Surrogate-model predictions

Crystal & Method & Remark & Work of separation [J m-2] \\
\hline
rhombohedral Ca$_2$Pt$_3$O$_8$(0001) with a cubic Rb$_2$Te(111) overlayer & estimated r²SCAN+rVV10 & - & 1.03 \\
C2/m CoGe(001) on Cmm2 V2MoO8(010) & estimated r²SCAN+rVV10 & this method failed a lab check: work of separation & 2.12 \\
Ag(001) on SiC(110) (zinc blende structure) & estimated r²SCAN+rVV10 & this method failed its lab check & 1.92 \\
Fm-3m TaC(100) on Fm-3m Co2FeSi(110) & estimated r²SCAN+rVV10 & - & 3.04 \\